Learned estimates of DFT results for possibly hypothetical materials (not simulated directly).

interface between Mo(110) and La-terminated La2SiO5(010)
functional: ML-r2SCAN+rVV10 with HSE06 band edges
electron barrier: 1.98 eV

non-crystalline silicon lanthanum strontium oxynitride (Si0.74La0.14Sr0.12O1.503N0.205)
functional: ML-DFT-r2SCAN
remark: a learned potential made the glass
formation energy: -2.84 eV/atom

non-crystalline Ga0.5Ge0.36Ti0.14O1.75
functional: ML-DFT-r2SCAN
remark: a learned potential made the glass
static dielectric constant: 10.7

Y2Bi4Mo10C3N2 (space group P-3m1)
functional: ML-r2SCAN+rVV10
formation energy: -0.32 eV per atom